Surrogate-model predictions

crystal, method, remark, work of separation [J/m²]
film of cadmium (0001) on strontium oxide (100), surrogate r2SCAN+rVV10, this method failed a lab check: work of separation, 0.65
platinum (111) coating on B-terminated aluminum diboride (0001), surrogate r2SCAN+rVV10, "this method has passed no lab check, and failed one on pairs that react", 3.05
film of tantalum (110) on zinc germanium arsenide (110), surrogate r2SCAN+rVV10, this method failed a lab check: work of separation, 2.86
film of pentatungsten trisilicide (101) on tristrontium silicate (110), surrogate r2SCAN+rVV10, this method failed a lab check: work of separation, 1.63
P42/mnm Bi2MgO6(101) on Cmc21 Si2N2O(110), surrogate r2SCAN+rVV10, -, 3.43
film of ruthenium diboride (001) on Co₂MnSi (110), surrogate r2SCAN+rVV10, -, 3.47
P42/mnm Ti2N(210) on Pm-3m HoTl(111), surrogate r2SCAN+rVV10, -, 2.71
P-3m1 La2O3(0001) on P3121 AlAsO4(0001), surrogate r2SCAN+rVV10, -, 1.34